Output of a DFT surrogate for known or invented materials

| Crystal | Space group | Case | Theory | E_mig [eV] |
|---|---|---|---|---|
| tin(II) selenide (SnSe) | Pnma | vacancy-mediated Se self-diffusion, ion charge: -2, path: the easiest | ML-r2SCAN+rVV10 on a learned potential's paths | 0.65 |
| LiCrPO4 | P21/m | Cr migration by the vacancy mechanism, charge: 3, path: the easiest | ML-HSE06 on a learned potential's paths | 1.66 |
| Sr2Y2Se5 | Pnma | Y diffusing interstitially, ion charge: 3, path: the easiest | ML-r2SCAN+rVV10 on a learned potential's paths | 1.46 |
| Rb3Ce2NpS6 | C2/m | vacancy-mediated Np self-diffusion, ion charge: 1, path: the easiest | ML-r2SCAN on a learned potential's paths | 2.20 |
| ordered SrTe0.5Se2.5 | Cmm2 | vacancy-mediated Te self-diffusion, ion charge: 2, path: the easiest | ML-r2SCAN+rVV10 on a learned potential's paths | 0.89 |
| La2TeSeS | R-3 | vacancy-mediated La self-diffusion, ion charge: 3, path: the easiest | ML-HSE06 on a learned potential's paths | 1.34 |
| ZrCrP | Pnma | vacancy-mediated Cr self-diffusion, path: the easiest | ML-r2SCAN on a learned potential's paths | 1.88 |
| Ni2VSn | I4/mmm | Sn diffusing interstitially, path: the easiest | ML-r2SCAN on a learned potential's paths | 0.50 |
| Nb2Sc5GaP2 | P4/mbm | Sc diffusing interstitially, path: the easiest | ML-r2SCAN on a learned potential's paths | 0.37 |
| Ca2AlIn2GaS8 | Cmcm | In migration by the vacancy mechanism, charge: 3, path: the easiest | ML-HSE06 on a learned potential's paths | 1.01 |
| In2Hf2Ag3 | C2/m | Ag migration by the vacancy mechanism, path: the easiest | ML-r2SCAN on a learned potential's paths | 0.69 |
| gallium sesquisulfide (Ga2S3) | R-3c | S diffusing interstitially, path: the easiest | ML-HSE06 on a learned potential's paths | 0.45 |
| Fr2KAt3 | P-3m1 | K diffusing interstitially, ion charge: 1, path: the easiest | ML-r2SCAN+rVV10 on a learned potential's paths | 0.25 |
| InGaAg2Au4 | I4/mmm | Ga migration by the vacancy mechanism, path: the easiest | ML-r2SCAN on a learned potential's paths | 0.67 |
| CoS2 | I4/mcm | Co migration by the vacancy mechanism, path: the easiest | ML-r2SCAN on a learned potential's paths | 1.72 |
| Bi3InSe6 | R3m | Bi migration by the interstitial mechanism, charge: 2, path: the easiest | ML-HSE06 on a learned potential's paths | 0.98 |
| Ni3Al4O9 | Cm | O migration by the vacancy mechanism, charge: -2, path: the easiest | ML-r2SCAN on a learned potential's paths | 1.06 |
| CaLa2Sc10O19 | C2 | vacancy-mediated Ca self-diffusion, ion charge: 2, path: the easiest | ML-r2SCAN on a learned potential's paths | 1.92 |
| ordered ZnGe0.5Si0.5N2 | I-4 | vacancy-mediated Zn self-diffusion, ion charge: 2, path: the easiest | ML-r2SCAN on a learned potential's paths | 1.23 |
| Ba5OSe4 | Fdd2 | vacancy-mediated Ba self-diffusion, ion charge: 2, path: the easiest | ML-HSE06 on a learned potential's paths | 0.95 |
| Ta2AlC | P63/mmc | vacancy-mediated Al self-diffusion, path: the easiest | ML-r2SCAN on a learned potential's paths | 0.68 |
| TiCd3Si3Ag14Po12S6 | P1 | Ag migration by the vacancy mechanism, charge: 1, path: the easiest | ML-r2SCAN on a learned potential's paths | 0.30 |
| Ba2Al(PO4)2(OH) | P21/m | vacancy-mediated Al self-diffusion, ion charge: 1, path: the easiest | ML-HSE06 on a learned potential's paths | 2.10 |
| Ti4Fe3Ir | P4/mmm | Ir diffusing interstitially, path: the easiest | ML-r2SCAN on a learned potential's paths | 0.85 |
| Sm4Sc3In9O24 | P321 | O migration by the vacancy mechanism, charge: -2, path: the easiest | ML-r2SCAN on a learned potential's paths | 0.66 |
| Ba2Mg2TiGeO8 | P4322 | Mg diffusing interstitially, ion charge: 2, path: the easiest | ML-HSE06 on a learned potential's paths | 0.33 |
| Ag3Ge | I4/mmm | Ge migration by the vacancy mechanism, path: the easiest | ML-r2SCAN on a learned potential's paths | 0.71 |
| Sc4Ti3O12 | P-1 | vacancy-mediated O self-diffusion, ion charge: -2, path: the easiest | ML-r2SCAN on a learned potential's paths | 0.77 |
| Ca2Bi2PdRh | I4mm | Ca diffusing interstitially, path: the easiest | ML-r2SCAN on a learned potential's paths | 0.38 |
| HfTi4C5 | I4/mmm | C migration by the vacancy mechanism, path: the easiest | ML-r2SCAN on a learned potential's paths | 3.81 |
| Hf3CeO8 | P1 | vacancy-mediated O self-diffusion, ion charge: -2, path: the easiest | ML-HSE06 on a learned potential's paths | 0.54 |
| indium sulphide (In2S3) | Pbcn | vacancy-mediated In self-diffusion, ion charge: 3, path: the easiest | ML-HSE06 on a learned potential's paths | 0.95 |